Estimated by a model fitted to DFT

Task: estimate the ML-estimated r2SCAN+rVV10 result for bcc Ta(111) on top of β-PbF2(111) (remark: this method failed a lab check: work of separation).
Answer: interfacial work of separation 1.71 J/m^2

Task: estimate the ML-estimated r2SCAN+rVV10 result for Ccce AuSn4(001) on P63/mmc Hf3Al3C5(0001).
Answer: interfacial work of separation 1.92 J/m^2

Task: estimate the ML-estimated r2SCAN+rVV10 result for hexagonal WC(10-11) on top of CrB-type NiB(010).
Answer: interfacial work of separation 3.73 J/m^2

Q: What does ML-estimated r2SCAN+rVV10 give for cubic ScSe(100) on top of tetragonal MoSi2(001)?
A: The interfacial work of separation is 1.87 J/m^2.

Task: estimate the ML-estimated r2SCAN+rVV10 result for hexagonal Ti3Se4(10-10) on top of cubic ZrRh3(111).
Answer: interfacial work of separation 2.41 J/m^2

Q: What does ML-estimated r2SCAN+rVV10 give for hexagonal Mg(0001) on top of cubic HfC(100)?
A: The interfacial work of separation is 1.56 J/m^2.

Q: What does ML-estimated r2SCAN+rVV10 give for Fm-3m NbC(100) on F-43m InP(110) (remark: this method failed a lab check: work of separation)?
A: The interfacial work of separation is 0.83 J/m^2.

Q: What does ML-estimated r2SCAN+rVV10 give for antifluorite Ir2P(111) on top of tetragonal CaHI(001) (remark: this method failed a lab check: work of separation)?
A: The interfacial work of separation is 0.4 J/m^2.

Q: What does ML-estimated r2SCAN+rVV10 give for MAX-phase Zr2InN(0001) on top of tetragonal LaOBr(001) (remark: this method failed a lab check: work of separation)?
A: The interfacial work of separation is 0.56 J/m^2.

Task: estimate the ML-estimated r2SCAN+rVV10 result for orthorhombic Y3Ge5(001) on top of cubic ErSb(100).
Answer: interfacial work of separation 1.09 J/m^2

Q: What does ML-estimated r2SCAN+rVV10 give for pyrochlore Bi2Ru2O7(111) on top of bcc Li(110)?
A: The interfacial work of separation is 3.22 J/m^2.

Q: What does ML-estimated r2SCAN+rVV10 give for fcc Cu(111) on top of cubic LuRh2(110)?
A: The interfacial work of separation is 3.33 J/m^2.

Task: estimate the ML-estimated r2SCAN+rVV10 result for the α-silicon nitride-structured Si3N4(10−10)–Ir(111) interface (remark: this method failed its lab check).
Answer: interfacial work of separation 2.59 J/m^2

Q: What does ML-estimated r2SCAN+rVV10 give for the CaZrO3(001)–Pb(111) interface (remark: this method failed a lab check: a work of adhesion's change between two substrates)?
A: The interfacial work of separation is 0.53 J/m^2.

Q: What does ML-estimated r2SCAN+rVV10 give for cubic CuBr(100) on top of orthorhombic SrHfO3(010)?
A: The interfacial work of separation is 0.93 J/m^2.

Task: estimate the ML-estimated r2SCAN+rVV10 result for tetragonal Ni3P(100) on top of cubic ZnSe2(100) (remark: this method failed a lab check: work of separation).
Answer: interfacial work of separation 1.67 J/m^2

Q: What does ML-estimated r2SCAN+rVV10 give for hexagonal Ti2GaC(10-10) on top of tetragonal TaP(101)?
A: The interfacial work of separation is 2.29 J/m^2.

Task: estimate the ML-estimated r2SCAN+rVV10 result for Pmmn Cu3Al(100) on R-3m Sb2Te3(0001) (remark: this method failed a lab check: work of separation).
Answer: interfacial work of separation 0.73 J/m^2

Task: estimate the ML-estimated r2SCAN+rVV10 result for the LiCl(001)–Mg(0001) interface (remark: this method failed a lab check: a work of adhesion's change between two substrates).
Answer: interfacial work of separation 0.19 J/m^2

Q: What does ML-estimated r2SCAN+rVV10 give for the polar orthorhombic hafnia-structured ZrO2(110)–Ti(0001) interface (remark: this method failed a lab check: a work of adhesion's change between two substrates)?
A: The interfacial work of separation is 2.65 J/m^2.

Q: What does ML-estimated r2SCAN+rVV10 give for I4/mmm WSi2(001) on Pnnm Zr2Se(010)?
A: The interfacial work of separation is 3.17 J/m^2.

Task: estimate the ML-estimated r2SCAN+rVV10 result for tetragonal AgInSe2(110) on top of tetragonal LaCuOSe(100).
Answer: interfacial work of separation 0.63 J/m^2

Task: estimate the ML-estimated r2SCAN+rVV10 result for hexagonal NbB2(0001) on top of trigonal TiTe2(0001).
Answer: interfacial work of separation 1.96 J/m^2

Q: What does ML-estimated r2SCAN+rVV10 give for tetragonal K2PtCl4(111) on top of rhombohedral RbTmS2(10-11)?
A: The interfacial work of separation is 0.55 J/m^2.